Rough figures, taken from calculations and perturbed at random

Compound  Case  Theory  Remark  Binding energy (positive if they attract) (Ge_Al(+1) + v_Al(-3) → Ge_Al–v_Al(-2)) [eV]
w-AlN  nearest-neighbour pair of a vacancy on the Al sublattice and the Ge-on-Al substitution  approximate HSE06  v_Al can rearrange into a lower defect  1.62